Output of a DFT surrogate for possibly hypothetical materials (not first-principles results).

SrCa4Te5 [I4/mmm]
functional: ML-DFT-r2SCAN
B0: 39.0 GPa

cubic MgY [Pm-3m, cubic], (100) facet
functional: ML-r²SCAN+rVV10
E_vac − EF: 3.21 eV

In0.9375Ga0.0625As0.9375Sb0.0625/CdSe on InAs(001)
functional: ML-HSE06 + SOC
remark: this method failed a lab check
valence band step from CdSe to In0.9375Ga0.0625As0.9375Sb0.0625: 0.84 eV

amorphous Si90Ba10 oxynitride with 77% N
functional: ML-DFT-r2SCAN
remark: a learned potential made the glass
εs: 8.8

tetragonal Ir2CsB2 [I4/mmm, tetragonal]
functional: ML-DFT-r2SCAN
Drude plasma energy ħΩ_p: 3.38 eV

cubic Ti [Im-3m, cubic], dilute solid solution of copper
functional: ML-DFT-r2SCAN
heat of solution with respect to the pure elemental solute: 0.17 eV

junction between K0.5Na0.5Ta0.5Nb0.5O3 and CaZrO3 on a (001) PrScO3 substrate
functional: an ML model of a dielectric-dependent hybrid + SOC
remark: this method failed a lab check
valence band step from CaZrO3 to K0.5Na0.5Ta0.5Nb0.5O3: 0.53 eV

cubic Zn3CdSe4 [P-43m, cubic], In-on-Cd substitution, growth conditions most conducive to defect formation
functional: ML-r²SCAN with HSE06 band edges
remark: further charges may be stable
energy of defect formation with the Fermi level at the gap centre: -0.29 eV

rhombohedral HgBeSe2 [R3m, rhombohedral]
functional: ML-r²SCAN and r²SCAN+rVV10
static relative permittivity: 14.6

tetragonal RhVMg2 [P4/mmm, tetragonal]
functional: ML-DFT-r2SCAN
Drude plasma energy ħΩ_p: 2.99 eV

orthorhombic V4CP2 [Pbam, orthorhombic], (010) facet
functional: ML-DFT-r2SCAN
E_surf: 2.33 J/m²

a-HfO2-ZrO2-Al2O3 (molar ratio 61.5:26.8:11.7)
functional: ML-r²SCAN+rVV10
remark: a learned potential made the glass
material density: 7.47 g/cm3